These calculated values have been blurred a little, so none is exact.

Property: metastable transition level above valence band (+2/+1); system: the Na_Zn-S_O complex in ZnO; approximate HSE06 hybrid DFT value: 0.6 eV.
For the Mg_Zr-Y_Zr complex in monoclinic ZrO2 (P21/c) (remark: the host may rearrange around Mg_Zr–Y_Zr(+2); the host may rearrange around Mg_Zr(+2); the host may rearrange around Y_Zr(+1)), the binding energy (positive if they attract) (Fermi level at the host's own trapped hole's level) at the approximate HSE06 hybrid DFT level of theory is 0.9 eV.
As for a LaOBr/In2Se3-tet heterobilayer, the electron barrier from the lower sheet into the upper with approximate r2SCAN+rVV10 with HSE06 band edges comes out at about 1.70 eV.
For a WSSe/HfSe2 heterobilayer, the electron barrier from the lower sheet into the upper at the approximate r2SCAN+rVV10 with HSE06 band edges level of theory is about 1.03 eV.
Approximate HSE06 (Ansatz, unrelaxed) puts the segregation energy from the bulk for substitutional B on Si site 3 of plane 3, with 4 Si nearest neighbors, in sample 7 of an amorphous Ti0.50Si0.50 contact to Si at -0.67 eV.
Based on approximate r2SCAN meta-GGA, the upper bound on the migration barrier (in all three dimensions) for diffusion of interstitial Ge in bulk 2H-WSe2 (neutral charge state, unpaired electrons: 2) (remark: r2SCAN's barrier changed by -0.14 eV from the smaller supercell to the larger, so it may not be converged in the cell's size; If the spin changes on the way, to 0 unpaired electrons, the barrier in r2SCAN could be as low as 0.63 eV; If the spin changes on the way, to 0 unpaired electrons, the barrier in HSE06 could be as low as 0.56 eV) is estimated at 2.1 eV.
This section concerns Ta-vacancy-assisted migration of Ta-site Au in bcc Ta, whose vacancy formation energy in approximate r2SCAN meta-GGA is about 3.60 eV.
In approximate PBE0, the transition level above valence band (+5/+3) associated with the Na_Zn-S_O complex in ZnO (remark: Na_Zn–S_O(+5) can rearrange into a lower defect; the host may rearrange around Na_Zn–S_O(+5); Na_Zn–S_O(+5) may not be converged) is 0.85 eV.
For the Al_Zr-Sr_Zr complex in monoclinic ZrO2 (remark: the host may rearrange around Al_Zr–Sr_Zr(0); the host may rearrange around Sr_Zr(0)), the binding energy (positive if they attract) (between neutral defects) at the approximate HSE06 hybrid DFT level of theory is 1.32 eV.
